| Compound | Symmetry | Functional | Result |
|---|---|---|---|
| Dy₇As₃Se₆ | P3̄1m | ML-r²SCAN+rVV10 | hole mass 0.49 m_e |
| Al₃In₅Te₉ | P1 | ML-DFT-r2SCAN | hole mass 0.85 m_e |
| Rb₂BiGaS₄ | Imma | ML-DFT-r2SCAN | hole mass 1.45 m_e |
| K2BeGeSe4 | I-42m | ML-r²SCAN+rVV10 | hole mass 1.01 m_e |
| Fr₂NaYCl₆ | Fm3̄m | ML-r²SCAN+rVV10 | hole mass 2.51 m_e |
| Hf₅Rh₁₀Se₂S₃O₂₀ | P2₁/c | ML-r²SCAN+rVV10, averaged at 300 K | mean hole mass 2.23 mₑ |
| Na₂Mg₂O₃ | P2₁/c | ML-DFT-r2SCAN | hole mass 4.4 m_e |
| C₁₆H₁₁S₄O₃Ir | P1̄ | ML-r²SCAN+rVV10 | hole mass 5.8 m_e |